A fitted model's guesses (not calculations):

Within ML-r2SCAN+rVV10, a neutral Hf vacancy defect in HfGeCl6 (R3) (Hf-rich growth conditions) is found to have a formation energy of 10.81 eV.
MgCd3S4 (P1) was studied in ML-r2SCAN+rVV10, where its static dielectric constant equals 8.1.
TaRu on AlP(001) was studied in ML-r²SCAN, where its interface energy equals 0.70 J/m².
Within ML-r2SCAN+rVV10, Na2SnGeP2 (Pmc2_1) (remark: without LO-TO splitting) is found to have a highest zone-center phonon of 359 cm-1.
Within ML-r²SCAN, the (110) surface of Nd3Si2S8Br (C2/c) (from the bulk band edges) (remark: 4f levels left out) is found to have an ionization potential of 6.77 eV.
Within ML-r²SCAN, Th2CoC2 (I4/mmm) is found to have a bulk modulus of 135 GPa.
Na7Mg8AgI24 (I-42m) was studied in ML-r²SCAN (remark: without LO-TO splitting), where its highest zone-center phonon equals 257 cm-1.
Within ML-r²SCAN, the (121) surface of CaPdP (Pmc2_1) is found to have a work function of 3.74 eV.